{"formula": "monoclinic HgFe₂As₂O₁₀H₂", "sg": "P2₁/c", "case": "(10-1) surface, from the bulk band edges", "xc": "ML-DFT-HSE06", "ionization energy [eV]": 8.49}
{"formula": "C22H20N6NiS4", "sg": "P-1", "case": "(10-1) surface, from the bulk band edges", "xc": "ML-r²SCAN+rVV10", "ionization energy [eV]": 4.68}
{"formula": "orthorhombic ZrMgBa₂Se₅", "sg": "Cmc2₁", "case": "(100) surface, from the bulk band edges", "xc": "ML-r²SCAN+rVV10", "ionization energy [eV]": 5.00}
{"formula": "trigonal Sr₃OS₂", "sg": "P-3m1", "case": "(10-11) surface, from the bulk band edges", "xc": "ML-DFT-HSE06", "ionization energy [eV]": 4.72}
{"formula": "Cs2SiI6", "sg": "Fm-3m", "case": "(211) surface, from the bulk band edges", "xc": "ML-DFT-HSE06", "ionization energy [eV]": 6.11}
{"formula": "CaAgOF", "sg": "P4/nmm", "case": "(102) surface, from the bulk band edges", "xc": "ML-DFT-HSE06", "ionization energy [eV]": 5.26}
{"formula": "trigonal CsSbAs₂O₈", "sg": "P-3", "case": "(0001) surface, from the bulk band edges", "xc": "ML-DFT-r2SCAN", "ionization energy [eV]": 6.08}
{"formula": "hexagonal NbRbTe₂", "sg": "P-6m2", "case": "(11-20) surface, from the bulk band edges", "xc": "ML-DFT-HSE06", "ionization energy [eV]": 3.46}
{"formula": "orthorhombic Ba₅B₃O₉F", "sg": "Pnma", "case": "(021) surface, from the bulk band edges", "xc": "ML-DFT-r2SCAN", "ionization energy [eV]": 4.32}
{"formula": "monoclinic HgMg₂Te₃", "sg": "Cc", "case": "(010) surface, from the bulk band edges", "xc": "ML-DFT-HSE06", "ionization energy [eV]": 6.08}
{"formula": "tetragonal LiRbC₂", "sg": "P4/nmm", "case": "(111) surface, from the bulk band edges", "xc": "ML-DFT-r2SCAN", "ionization energy [eV]": 4.43}
{"formula": "monoclinic Ag₂MgSiBi₂S₂", "sg": "C2", "case": "(30-1) surface, from the bulk band edges", "xc": "ML-DFT-HSE06", "ionization energy [eV]": 4.97}
{"formula": "cubic MoCaSr₂O₆", "sg": "Fm-3m", "case": "(100) surface, from the bulk band edges", "xc": "ML-DFT-HSE06", "ionization energy [eV]": 5.86}
{"formula": "Ba2SnBi2", "sg": "Cmc21", "case": "(100) surface, from the bulk band edges", "xc": "ML-r²SCAN+rVV10", "ionization energy [eV]": 3.55}
{"formula": "triclinic C₂₈H₂₆Mn₂F₄O₁₀", "sg": "P-1", "case": "(110) surface, from the bulk band edges", "xc": "ML-DFT-HSE06", "ionization energy [eV]": 6.38}
{"formula": "triclinic Mn₅Si₃Sn₂Te₁₅", "sg": "P-1", "case": "(100) surface, from the bulk band edges", "xc": "ML-DFT-HSE06", "ionization energy [eV]": 5.29}
{"formula": "Sn2BrCl3F16", "sg": "P-1", "case": "(1-11) surface, from the bulk band edges", "xc": "ML-DFT-HSE06", "ionization energy [eV]": 9.98}
{"formula": "tetragonal Fe₇MnGe₈TeS₇", "sg": "I-4", "case": "(100) surface, from the bulk band edges", "xc": "ML-DFT-r2SCAN", "ionization energy [eV]": 5.13}
{"formula": "monoclinic SrS₂Se₄", "sg": "P2₁/m", "case": "(001) surface, from the bulk band edges", "xc": "ML-DFT-HSE06", "ionization energy [eV]": 5.48}
{"formula": "C16H15N3O", "sg": "P-1", "case": "(11-2) surface, from the bulk band edges", "xc": "ML-DFT-HSE06", "ionization energy [eV]": 5.87}
{"formula": "YO(NO3)", "sg": "Aem2", "case": "(100) surface, from the bulk band edges", "xc": "ML-DFT-r2SCAN", "ionization energy [eV]": 8.05}
{"formula": "orthorhombic CuSrSbS₃", "sg": "Pmn2₁", "case": "(120) surface, from the bulk band edges", "xc": "ML-DFT-HSE06", "ionization energy [eV]": 5.24}
{"formula": "Li4Nb4AlB7O24", "sg": "Pmn21", "case": "(010) surface, from the bulk band edges", "xc": "ML-DFT-r2SCAN", "ionization energy [eV]": 7.88}
{"formula": "rhombohedral IrAlSe₃", "sg": "R-3", "case": "(0001) surface, from the bulk band edges", "xc": "ML-DFT-HSE06", "ionization energy [eV]": 5.73}